Calculated results with some random noise added

Sr on Hf's site next to interstitial Cu in monoclinic HfO2 (P21/c) was studied in approximate HSE06, where its ε(+2/+1) above the valence band maximum equals 1.16 eV.